Surrogate-model predictions

At the estimated HSE06 level, a nearest-neighbor pair of a Si_O substitution and a Sc_Hf substitution in Hf0.5Zr0.5O2 in hafnia's polar orthorhombic form, with Hf and Zr in alternate (001) planes shows a binding energy evaluated at the host's own trapped hole's level of 1.32 eV.
According to ML-HSE06, Cu on the Hf site beside C substituting for O in monoclinic HfO2 has a binding energy (positive if they attract) (Fermi level at the conduction band's bottom) of -1.12 eV.